These calculated values have been blurred a little, so none is exact

antiferrodistortive SrTiO3, aluminum incorporated on the titanium sublattice next to magnesium incorporated on the titanium sublattice / approximate hybrid DFT (HSE06) (remark: sensitive to the host's soft mode; the perfect host can distort, which the reference lacks; the host may rearrange around Al_Ti–Mg_Ti(0); the host may rearrange around Mg_Ti(0)) / E_bind (positive means attraction) for neutral defects 0.09 eV
gallium phosphide GaP, gallium–phosphorus divacancy / approximate hybrid DFT (HSE06) (remark: v_Ga can rearrange into a lower defect; v_P can rearrange into a lower defect) / E_bind (positive means attraction) for neutral defects 2.95 eV